A machine-learned model estimated all of the following values to approximate the stated functional; they are not calculations or measurements. Some random noise has been added.

The binding energy (positive if they attract) (between neutral defects) that ML-HSE06 assigns to a pair made of interstitial Cl and interstitial F (Cl_i–F_i) in diamond cubic Si is 0.76 eV.
Applied to the Sc(0001)/MgAl₂O₄(001) junction incorporating Cl at a coverage of 0.40 ML (remark: this method failed a lab check: a work of adhesion's change between two substrates), ML-r²SCAN+rVV10 gives the relaxed work of separation (cost per unit area of detaching the film, with the impurity on the more favourable face) as about 0.3 J/m^2.
We report the ML-HSE06 neutral-state binding energy for the nearest-neighbour pair of Ta substituting for Te and an empty Mo lattice site in 1L MoTe₂ as 3.20 eV.
The ML-r2SCAN film-substrate work of separation (including relaxation, with the impurity remaining on the surface where it is more stable) for LiCl(001) coated with Pt(001), with C at an areal density of 6.8 nm^-2 at the boundary (remark: not checked against measurements) is 0.13 J/m^2.
In ML-HSE06, the pairing energy (energy cost of separating the pair) for neutral defects associated with the (Ge_Zn + Te_S) complex in cubic zinc monosulfide is 0.6 eV.
The short answer is that the ML-r2SCAN interfacial segregation energy for the Ru interstitial at the interface of Li on Ge(001) (remark: an idealized interface) is -1.3 eV.
Here the relaxed work of separation for the Sn(100)/ZnAl₂O₄(001) junction incorporating N at 11.5 atoms per nm² (remark: not checked against measurements) is given by ML-r2SCAN as 0.1 J/m^2.
In ML-HSE06, the binding energy (positive if they attract) (between neutral defects) associated with Ag on B's site next to interstitial Co in BN (F-43m) is 4.86 eV.
